Surrogate-model predictions

compound & functional & remark & result \\
\hline
Im-3m molybdenum(111) with a P63/mmc thallium(10-10) overlayer & ML-r2SCAN+rVV10 & - & interface separation energy 2.22 J/m2 \\
R-3m lithium cobalt oxide (10-14) with an I4/mcm Cr5B3(101) overlayer & ML-r2SCAN+rVV10 & this method failed a lab check: work of separation & interface separation energy 3.1 J/m2 \\
Pm-3m nickel monoaluminide (110) with a Pm-3m thorium monotelluride (110) overlayer & ML-r2SCAN+rVV10 & - & interface separation energy 2.1 J/m2 \\
Fm-3m rhodium(100) with a Cmcm titanium disilicide (001) overlayer & ML-r2SCAN+rVV10 & - & interface separation energy 5.1 J/m2 \\
I4/mmm barium peroxide (001) with a Fm-3m barium fluoride (110) overlayer & ML-r2SCAN+rVV10 & - & interface separation energy 0.4 J/m2 \\
Fm-3m magnesium sulfide (100) with a Fd-3m bismuth ruthenate (111) overlayer & ML-r2SCAN+rVV10 & this method failed a lab check: work of separation & interface separation energy 0.89 J/m2 \\
R-3m barium hexafluorotitanate (10-10) with an I4/m XeIF7(001) overlayer & ML-r2SCAN+rVV10 & - & interface separation energy 0.24 J/m2 \\
Cu3Au(111)/SnO2-terminated barium stannate (001) & ML-r2SCAN+rVV10 & this method failed a lab check: a work of adhesion's change between two substrates & work of interfacial separation per unit area 1.44 J/m2 \\
R-3c aluminum fluoride (10-14) with a P4/nmm barium hydride iodide (001) overlayer & ML-r2SCAN+rVV10 & - & interface separation energy 0.42 J/m2 \\
P42/m La2Pd2O5(110) with a P42/mnm zinc fluoride (101) overlayer & ML-r2SCAN+rVV10 & - & interface separation energy 1.65 J/m2 \\
P63mc aluminum nitride (11-20) with a Fm-3m rhodium(111) overlayer & ML-r2SCAN+rVV10 & this method failed a lab check: work of separation & interface separation energy 2.54 J/m2 \\
CuZn(110)/zinc blende-type boron nitride (110) & ML-r2SCAN+rVV10 & this method failed its lab check & work of interfacial separation per unit area 1.07 J/m2 \\